Calculated results with some random noise added

At the approximate HSE06 level, the Ca_Al-V_Al complex in wurtzite AlN (P63mc) (remark: Ca_Al–v_Al(-4) may not be converged; Ca_Al–v_Al can rearrange into a lower defect) shows a transition level below conduction band (-3/-4) of 2.73 eV.
According to approximate HSE06, a complex of the O vacancy and a vacant O site in monoclinic HfO2 has a neutral complex dissociation energy of 0.29 eV.
According to approximate HSE06, a nearest-neighbor pair of a Ta_Hf substitution and Sc on the Hf site in HfZrO4 (Pc) (an ordered alloy) has a transition level above valence band (0/-1) of 4.94 eV.
At the approximate HSE06 level, a C_Al substitution next to a missing aluminum atom in α-Al2O3 (R-3c) shows a position of the +2/+1 level above the VBM of 0.93 eV.
According to approximate HSE06, one Te atom in place of a host Si atom adjacent to a single Cl interstitial in diamond cubic Si (Fd-3m) has a binding energy (positive if they attract) (between neutral defects) of 1.02 eV.
At the approximate HSE06 level, a complex of O substituting for C and a V_Si vacancy in 4H-SiC (remark: v_Si can rearrange into a lower defect) shows a binding energy for O_C(+2) + v_Si(-1) → O_C–v_Si(+1) of 3.66 eV.